Learned estimates of DFT results for possibly hypothetical materials (not first-principles results).

H3O5LiS (Pna2_1), substitutional Er on the Li site, under the most favorable growth conditions for the defect
functional: ML-r2SCAN with HSE06 band edges
remark: further charges may be stable
formation energy with the Fermi level at midgap: 3.8 eV

YCa2B6C3 (P6/mmm)
functional: ML-r2SCAN
modulus of rigidity (G): 135 GPa

amorphous Si69Y28La3 oxide
functional: ML-HSE06
remark: a learned potential made the glass
predicted Eg including tail states: 5.8 eV

La2(CN2)3 (C2/m), (110) surface, from the bulk band edges
functional: ML-r2SCAN
E_vac − E_VBM: 5.7 eV

a-Ga–As–Sb–Te (24 at.% Ga, 37 at.% As, 17 at.% Sb and 22 at.% Te)
functional: ML-r2SCAN+rVV10
remark: a learned potential made the glass
elastic modulus: 37 GPa

β-Ga2O3(100) contacted by CaSn3
functional: ML-r2SCAN
energy per unit interface area: -1.7 J/m2

LaBr3(10-10) (P6_3/m) deposited on CsGeI3(11-20) (R3m)
functional: ML-r2SCAN+rVV10 with HSE06 band edges
valence band offset (LaBr3 relative to CsGeI3): -2.3 eV

interface of MgSTe (6.25% Te) with GaAsP (25% P) (substrate: ZnS0.3125Se0.6875(001))
functional: ML-HSE06+SOC
remark: this method failed a lab check
conduction band offset (GaAs0.75P0.25 relative to MgS0.9375Te0.0625): -0.3 eV

SrCo4Sb12 (Im-3)
functional: ML-r2SCAN
formation energy from the elements: -0.2 eV per atom

SeI(20-1) slab (C2/m)
functional: ML-r2SCAN+rVV10
E_vac − E_VBM: 5.8 eV

a-Si:H (24 at.% H, mass density 1.797 g cm⁻³)
functional: ML-r2SCAN+rVV10
remark: a learned potential made the glass
elastic modulus: 60 GPa

Pt4Rh3Sc (I4/mmm)
functional: ML-r2SCAN
bare plasma frequency ωpl: 4.7 eV

amorphous SiO2/HfO2 with an oxide layer of 75% Dy and 25% Nd
functional: ML-r2SCAN
remark: a learned potential made the glass; this method failed a lab check; the HfO2 is largely crystalline
threshold-voltage change (ΔVTH): -0.44 V

Fd-3m ZrW2(100) on P63mc GaN(10-10)
functional: ML-r2SCAN+rVV10 with HSE06 band edges
remark: this method failed a lab check
n-type SBH: 0.9 eV

amorphous Ni69Hf21Y10 oxynitride with 23% N
functional: ML-r2SCAN
remark: a learned potential made the glass
static relative permittivity: 17

Al4Co2Sn5 (C2/m), (10-1) surface
functional: ML-r2SCAN
E_vac − EF: 4.3 eV

S2W3O12 (Cmm2), (112) surface
functional: ML-r2SCAN
meta-GGA (r2SCAN) adsorption energy for *H: -0.8 eV

RuCu3Ti4 (R-3m)
functional: ML-r2SCAN
bare plasma frequency ωpl: 3.1 eV

GaVO3 (R-3c)
functional: ML-HSE06, on the structure from r2SCAN+U
ε∞: 4.6

amorphous W74Nb19Zr7
functional: ML-r2SCAN
remark: a learned potential made the glass
mass density: 15.4 g cm⁻³

CrSr on amorphous Al2O3
functional: ML-r2SCAN
remark: a learned potential made the glass
W_sep (unrelaxed): 2.4 J/m2

Cu2TaTe2 (Pnma)
functional: ML-HSE06
predicted bandgap: 0.0 eV

CdSiAs2(101) (I-42d) covered by Pd(110) (Fm-3m)
functional: ML-r2SCAN+rVV10 with HSE06 band edges
remark: this method failed a lab check
n-type SBH: 0.9 eV

PdBi2–ML phosphorene interface
functional: ML-r2SCAN+rVV10 with HSE06 band edges
remark: this method failed a lab check
n-type SBH: 0.3 eV